Approximate values: calculated results with some random noise added.

Result for the junction between Hg$_{0.25}$Mg$_{0.75}$S$_{0.6875}$Te$_{0.3125}$ and InAs$_{0.375}$P$_{0.375}$Sb$_{0.25}$ grown on InAs(110), approximate HSE06 + SOC level, E$_{v}$(Hg$_{0.25}$Mg$_{0.75}$S$_{0.6875}$Te$_{0.3125}$) - E$_{v}$(InAs$_{0.375}$P$_{0.375}$Sb$_{0.25}$): about -0.8 eV.
The segregation energy with respect to a bulk site obtained with approximate HSE06 + SOC for Sn-doped a-Ti$_{0.33}$(Si,Ge)0.67/Si$_{0.5}$Ge$_{0.5}$ contact sample 2 (dopant on Si site 1, plane 1, coordination: 2 Ge + 2 Si) is about -0.3 eV.
The approximate r2SCAN+rVV10 with HSE06 band edges prediction for the φ$_{Bn}$ of fcc Pt (100)/tetragonal CdSiAs$_{2}$ (110) (remark: this method failed a lab check: a barrier's change between two metals on one substrate) is 0.81 eV.
Applied to the Sn-on-Si substitution with 3 Ti, 2 Ge and 1 Si neighbours at the a-Ti$_{0.62}$(Si,Ge)0.38-on-Si$_{0.5}$Ge$_{0.5}$ contact (layer 1, site 1, sample 3), approximate r2SCAN (VASP, unrelaxed) gives the segregation energy with respect to a bulk site as about -0.3 eV.
For F migration by the vacancy mechanism in Al2O3 (C2/m, θ-phase, on O's site, paired with a vacancy of O, charge +1) (remark: At the highest saddle the closed shell isn't the lowest electronic state), we find the approximate r2SCAN migration energy (E$_{m}$) parallel to [0 1 0] to be about 3.81 eV.
Estimated E$_{v}$(PbTiO$_{3}$) - E$_{v}$(AgTaO$_{3}$) for the junction between PbTiO$_{3}$ and AgTaO$_{3}$ grown on SrTiO$_{3}$(001) (approximate dielectric-dependent hybrid + SOC): about 0.57 eV.
As for migration of the Ni interstitial in zinc-blende InP (charge state 0), the 3D migration barrier with approximate r2SCAN comes out at 1.32 eV.
Our approximate HSE06 estimate of the band offset shift (InAs − GaSb) for the B-on-Ga substitutional defect at the interface of InAs on (001)-oriented GaSb (1.33×10¹⁴ per cm²) is 0.00 eV.
When rhombohedral Ti$_{5}$Al$_{2}$C$_{3}$ (0001)/cubic SnTe (111) (remark: this method failed a lab check: a barrier's change between two metals on one substrate) is treated with approximate r2SCAN+rVV10 with HSE06 band edges, the φ$_{Bp}$ is about 0.61 eV.
The entry for migration of the Ge interstitial in rock-salt MgO (charge state +2) records the approximate HSE06 3D migration barrier as about 1.32 eV.
If you need the work of interfacial separation for a monoclinic TaAs$_{2}$ (20$\bar{1}$)/tetragonal WSi$_{2}$ (001) stack, approximate r2SCAN+rVV10 gives about 2.20 J/m2.
For a Σ5(210) grain boundary in Rh with B in hole 1, the approximate LDA (VASP, on a learned potential's structure, mesh ang: 32) E$_{seg}$ per defect is -1.2 eV.
Note that the approximate r2SCAN (VASP, relaxed) electron Schottky barrier shift Δφ$_{Bn}$ for B_Si at the a-Ti$_{0.50}$Si$_{0.50}$/Si contact (plane 4, site 2, 4 Si neighbours, sample 10) is 0.97 eV.
The approximate r2SCAN prediction for the migration energy (E$_{m}$) parallel to [0 0 1] of diffusion of Sn-site Si via Sn vacancies in rutile SnO$_{2}$ (charge state -4) is 2.24 eV.
We consider Si_Al, Si_Ga or Si_In at the In$_{0.5}$Al$_{0.5}$As/In$_{0.5}$Ga$_{0.5}$As(001) interface (1.44×10¹⁴ per cm²), for which the approximate r2SCAN ΔE (substituting for In in bulk In$_{0.5}$Al$_{0.5}$As, relative to the main interface site) is about 0.19 eV.
As for Ca on Hf's site next to Ti on Hf's site in monoclinic HfO2 (P21/c) (remark: the host may rearrange around Ca_Hf–Ti_Hf(0); the host may rearrange around Ca_Hf(0)), the pairing energy (Ca$_{\mathrm{Hf}}^{0}$ + Ti$_{\mathrm{Hf}}^{0}$ → (Ca$_{\mathrm{Hf}}$-Ti$_{\mathrm{Hf}}$)$^{0}$, > 0 is attractive) with approximate PBE0 comes out at 0.3 eV.
